{"compound": "a-Ge27Sb8Se65", "method": "ML-r²SCAN+rVV10", "remark": "a learned potential made the glass", "Young's modulus E [GPa]": 16.2}
{"compound": "amorphous Sc55Sr35Si10 oxide", "method": "ML-r²SCAN+rVV10", "remark": "a learned potential made the glass", "Young's modulus E [GPa]": 88}
{"compound": "a-Si27Na10Te47As16", "method": "ML-r²SCAN+rVV10", "remark": "a learned potential made the glass", "Young's modulus E [GPa]": 20.7}
{"compound": "a-O64Si36 (2.116 g/cm3)", "method": "ML-r²SCAN+rVV10", "remark": "a learned potential made the glass", "Young's modulus E [GPa]": 75}
{"compound": "amorphous 28.4B2O3-32.6CaO-13.5Al2O3-25.5ZnO (mol%)", "method": "ML-r²SCAN+rVV10", "remark": "a learned potential made the glass", "Young's modulus E [GPa]": 70}
{"compound": "amorphous 57.9BaO-40.6SiO2-1.5Nb2O5 (mol%)", "method": "ML-r²SCAN+rVV10", "remark": "a learned potential made the glass", "Young's modulus E [GPa]": 49.5}
{"compound": "amorphous 75.8SrO-17.4B2O3-6.8P2O5 (mol%)", "method": "ML-r²SCAN+rVV10", "remark": "a learned potential made the glass", "Young's modulus E [GPa]": 52.6}
{"compound": "amorphous 73.3PbO-12.8Bi2O3-10.5WO3-3.5Nb2O5 (mol%)", "method": "ML-r²SCAN+rVV10", "remark": "a learned potential made the glass", "Young's modulus E [GPa]": 31.1}
{"compound": "a-Ge32Se37Te31", "method": "ML-r²SCAN+rVV10", "remark": "a learned potential made the glass", "Young's modulus E [GPa]": 18.7}
{"compound": "a-Ge25Pt8Sr62Se5", "method": "ML-r²SCAN+rVV10", "remark": "a learned potential made the glass", "Young's modulus E [GPa]": 28.7}
{"compound": "amorphous Al86Cu14 oxide", "method": "ML-r²SCAN+rVV10", "remark": "a learned potential made the glass", "Young's modulus E [GPa]": 153}
{"compound": "a-Si0.82Ca0.18O1.369N0.301", "method": "ML-r²SCAN+rVV10", "remark": "a learned potential made the glass", "Young's modulus E [GPa]": 88}